Machine-learning estimates, not calculations

When the Ge_C-V_C pair in 4H-SiC is calculated with estimated HSE06, the defect-pair binding energy for Ge_C(0) + v_C(-2) → Ge_C–v_C(-2) is 1.33 eV. We ran ML-estimated HSE06 on the -2 state of Ni on Hf moving with a neighbouring V_Hf in HfO2 in Pca21 (polar orthorhombic) and found that its migration energy is 3 eV. We ran surrogate HSE06 on the first-neighbour pair formed by substitutional F on the O site and Sr occupying one Al site in corundum (Al2O3) and found that its binding energy (positive if they attract) (Fermi level at the conduction band's bottom) is 0.94 eV. We ran ML-HSE06 on As at a Ga site paired with a Ga interstitial in β-Ga2O3 and found that its stabilization energy of the pair in As_Ga(0) + Ga_i(+3) → As_Ga–Ga_i(+3) is 0.92 eV. We ran estimated HSE06 on the nearest-neighbour pair of a single Ag atom replacing Si and the Nb-on-Si substitution in α-quartz SiO2 (remark: shallow levels aren't counted) and found that its 0/-1 ionization level above the VBM is 2.67 eV.